Machine-learning estimates, not calculations

[ML-r2SCAN+rVV10] orthorhombic Ca2Ge(100) with an orthorhombic Ag3Sn(001) overlayer (remark: this method failed a lab check: work of separation): separation work = 1.3 J/m²
[ML-r2SCAN+rVV10] hexagonal MoP(0001) with a rhombohedral PtCoO2(01-12) overlayer: separation work = 3.8 J/m²
[ML-r2SCAN+rVV10] tetragonal YB4(110) with a cubic V(100) overlayer: separation work = 4.8 J/m²
[ML-r2SCAN+rVV10] monoclinic NiWO4(120) with a hexagonal Ti(10-11) overlayer (remark: this method failed a lab check: work of separation): separation work = 4.1 J/m²
[ML-r2SCAN+rVV10] Cmcm Fe3Al2Si4(010) on Pm-3n Nb3Pt(110): separation work = 4.3 J/m²
[ML-r2SCAN+rVV10] tetragonal Y2Ge2O7(001) with a hexagonal AuSn(10-11) overlayer (remark: this method failed a lab check: work of separation): separation work = 0.9 J/m²
[ML-r2SCAN+rVV10] rhombohedral InF3(01-12) with a cubic Nb(110) overlayer (remark: this method failed a lab check: work of separation): separation work = 2.4 J/m²
[ML-r2SCAN+rVV10] tetragonal GdVO4(110) with an orthorhombic TaNi3(010) overlayer (remark: this method failed a lab check: work of separation): separation work = 1.8 J/m²
[ML-r2SCAN+rVV10] La(001) on LaGaO3(100) (orthorhombic perovskite structure) (remark: this method failed a lab check: a work of adhesion's change between two substrates): ideal work of separation (W_sep) = 2.2 J/m²
[ML-r2SCAN+rVV10] monoclinic BaBiO3(111) with a hexagonal Ti2GaC(0001) overlayer (remark: this method failed a lab check: work of separation): separation work = 5 J/m²
[ML-r2SCAN+rVV10] monoclinic As2Te3(201) with a tetragonal ZrS(001) overlayer (remark: this method failed a lab check: work of separation): separation work = 0.5 J/m²
[ML-r2SCAN+rVV10] rhombohedral KBiS2(10-14) with a cubic Al(110) overlayer (remark: this method failed a lab check: work of separation): separation work = 0.8 J/m²
[ML-r2SCAN+rVV10] orthorhombic YFeO3(100) with an orthorhombic Cu2SnTe3(010) overlayer (remark: this method failed a lab check: work of separation): separation work = 0.6 J/m²
[ML-r2SCAN+rVV10] cubic SrF2(111) with a tetragonal Ba2OTe(001) overlayer: separation work = 0.3 J/m²
[ML-r2SCAN+rVV10] Pm-3m Ti3AlN(100) on Fm-3m TaC(100): separation work = 2.6 J/m²
[ML-r2SCAN+rVV10] P6222 NbSi2(0001) on C2/m CuAl(10-1): separation work = 3 J/m²
[ML-r2SCAN+rVV10] cubic CaS(100) with a cubic Cu3NbSe4(100) overlayer: separation work = 0.8 J/m²
[ML-r2SCAN+rVV10] cubic LaZn(111) with a cubic CoSi2(110) overlayer: separation work = 2.7 J/m²
[ML-r2SCAN+rVV10] trigonal CaMg2Bi2(10-11) with a hexagonal Ta2GaC(0001) overlayer (remark: this method failed a lab check: work of separation): separation work = 1.8 J/m²
[ML-r2SCAN+rVV10] Fm-3m AcH2(110) on F-43m NbRuSb(110) (remark: this method failed a lab check: work of separation): separation work = 2.6 J/m²
[ML-r2SCAN+rVV10] Y(0001)/N-terminated TaN(0001) (tungsten carbide type) stack (remark: this method has passed no lab check, and failed one on pairs that react): ideal work of separation (W_sep) = 6.4 J/m²
[ML-r2SCAN+rVV10] I4/mmm Sr4As2O(001) on P4/nmm BaHCl(001): separation work = 0.2 J/m²
[ML-r2SCAN+rVV10] P63cm YInO3(10-10) on Fm-3m PbSe(100): separation work = 1.3 J/m²
[ML-r2SCAN+rVV10] Cmcm La3TaO7(001) on F-43m CdTe(110): separation work = 0.5 J/m²
[ML-r2SCAN+rVV10] orthorhombic Sc2S3(001) with an orthorhombic SrCaGe(001) overlayer: separation work = 1.1 J/m²
[ML-r2SCAN+rVV10] Fe(110)/C-terminated antiperovskite-structured Ti3AlC(111) stack (remark: this method has passed no lab check, and failed one on pairs that react): ideal work of separation (W_sep) = 4.8 J/m²
[ML-r2SCAN+rVV10] P213 PdGa(110) on Pm-3m KZnF3(110) (remark: this method failed a lab check: work of separation): separation work = 0.8 J/m²
[ML-r2SCAN+rVV10] hexagonal VP(10-10) with a cubic YH2(111) overlayer: separation work = 1.8 J/m²
[ML-r2SCAN+rVV10] orthorhombic Ru2Si(001) with a rhombohedral Ti5Al2C3(0001) overlayer: separation work = 5 J/m²
[ML-r2SCAN+rVV10] hexagonal NiSb(10-10) with a hexagonal Ru(10-10) overlayer: separation work = 2.8 J/m²
[ML-r2SCAN+rVV10] P21/c Pd7Se2(100) on Fd-3m SrPd2(111): separation work = 2.6 J/m²
[ML-r2SCAN+rVV10] cubic LaSn3(110) with a cubic Cu(111) overlayer: separation work = 2 J/m²